These calculated values have been blurred a little, so none is exact

Calculations on the germanium–scandium complex (Ge<sub>Si</sub>–Sc<sub>Si</sub>) in 4H-silicon carbide in #186 with approximate HSE06 yield a trap level E<sub>t</sub> − E<sub>v</sub> (0/−1) of 0.37 eV. Calculations on the vacancy–hydrogen complex (v<sub>P</sub>–H<sub>i</sub>) in 3C-gallium phosphide with approximate HSE06 (remark: v_P–H_i can rearrange into a lower defect) yield a trap level E<sub>t</sub> − E<sub>v</sub> (+2/0) of 1.43 eV. Calculations on the carbon–sulfur complex (C<sub>O</sub>–S<sub>O</sub>) in monoclinic hafnia with approximate HSE06 (remark: C_O–S_O(+6) may not be converged; C_O–S_O(+4) may not be converged; a level of C_O–S_O may be missing) yield a trap level E<sub>t</sub> − E<sub>v</sub> (+6/+4) of 2.01 eV. With approximate HSE06, we obtain for the beryllium–germanium complex (Be<sub>C</sub>–Ge<sub>C</sub>) in carbon in #227 a trap level E<sub>t</sub> − E<sub>v</sub> (0/−1) of 3.94 eV. Calculations on Mg on Cu's site next to Na on Cu's site in Cu2O in Pn-3m with approximate HSE06 (remark: the host may rearrange around Mg_Cu–Na_Cu(-1)) yield a trap level E<sub>t</sub> − E<sub>v</sub> (+1/−1) of 1.91 eV. Calculations on Hf on La's site next to interstitial O in hexagonal La2O3 in P-3m1 with approximate HSE06 yield a trap level E<sub>t</sub> − E<sub>v</sub> (+2/+1) of 0.75 eV. Calculations on the indium–silicon complex (In<sub>Si</sub>–Si<sub>i</sub>) in diamond cubic silicon with approximate HSE06 (remark: at or just beyond a band edge in HSE06) yield a trap level E<sub>t</sub> − E<sub>v</sub> (0/−1) of 1.05 eV. Calculations on the titanium–zinc complex (Ti<sub>Al</sub>–Zn<sub>Al</sub>) in corundum (aluminum oxide) with approximate HSE06 yield a trap level E<sub>t</sub> − E<sub>v</sub> (+2/+1) of 0.39 eV. Calculations on the arsenic–carbon complex (As<sub>Ga</sub>–C<sub>As</sub>) in zinc-blende gallium arsenide in #216 with approximate HSE06 yield a trap level E<sub>t</sub> − E<sub>v</sub> (0/−1) of 1.01 eV. Calculations on the carbon–vacancy complex (C<sub>As</sub>–v<sub>Al</sub>) in zinc-blende aluminum arsenide in #216 with approximate HSE06 (remark: C_As–v_Al can rearrange into a lower defect) yield a trap level E<sub>t</sub> − E<sub>v</sub> (−1/−2) of 1.5 eV. With approximate HSE06, we obtain for the carbon–iron complex (C<sub>O</sub>–Fe<sub>Ga</sub>) in monoclinic gallium(III) oxide (remark: the host may rearrange around C_O–Fe_Ga(+5); C_O–Fe_Ga(+5) may not be converged) a trap level E<sub>t</sub> − E<sub>v</sub> (+5/+3) of 1.9 eV. Calculations on the calcium–vacancy complex (Ca<sub>Zr</sub>–v<sub>O</sub>) in baddeleyite (zirconium dioxide) with approximate HSE06 (remark: the host may rearrange around Ca_Zr–v_O(+2); a lower state of Ca_Zr–v_O(+2) may be missing) yield a trap level E<sub>t</sub> − E<sub>v</sub> (+2/0) of 0.74 eV.